Estimated by a model fitted to DFT

Pt(111) coating on TaC(110) by ML-estimated r2SCAN+rVV10 (remark: this method has passed no lab check, and failed one on pairs that react) → work of separation 5.29 J/m²
film of Ti2C(110) (Fd-3m) on TaN(10-10) (P-6m2) by ML-estimated r2SCAN+rVV10 → work of separation 3.17 J/m²
film of ZnSe(110) (F-43m) on CuBSe2(101) (I-42d) by ML-estimated r2SCAN+rVV10 → work of separation 0.65 J/m²
film of K2Pt(110) (Fm-3m) on CaNb2O6(010) (Pbcn) by ML-estimated r2SCAN+rVV10 → work of separation 0.97 J/m²